Machine-learning estimates, not calculations

monoclinic HfO2 in P21/c, Lu on Hf's site next to interstitial Co by ML-predicted HSE (remark: shallow levels aren't counted) => trap level E_t − E_v (+2/+1) 1.57 eV
hexagonal GaN, vanadium interstitial complexed with an arsenic dopant on a nitrogen site by ML-estimated HSE (remark: shallow levels aren't counted) => trap level E_t − E_v (+2/+1) 2.08 eV
rutile TiO2 in #136, chlorine interstitial complexed with a beryllium dopant on a titanium site (Cl_i–Be_Ti) by estimated HSE (remark: shallow levels aren't counted) => trap level E_t − E_v (−2/−3) 3.06 eV
monoclinic ZrO2, zirconium vacancy complexed with an yttrium dopant on a zirconium site (V_Zr–Y_Zr) by ML-estimated HSE (remark: shallow levels aren't counted) => trap level E_t − E_v (−1/−3) 2.14 eV
c-Si, lithium interstitial complexed with an arsenic substitutional (Li_i–As_Si) by estimated HSE (remark: shallow levels aren't counted) => trap level E_t − E_v (+2/0) 0.89 eV
bixbyite In2O3 in Ia-3, Be on In's site next to P on O's site by ML-predicted HSE (remark: shallow levels aren't counted) => trap level E_t − E_v (+4/+2) 1.79 eV
α-quartz SiO2 in #154, oxygen-on-silicon antisite complexed with a carbon dopant on a silicon site (O_Si–C_Si) by surrogate HSE (remark: shallow levels aren't counted) => trap level E_t − E_v (+2/+1) 0.8 eV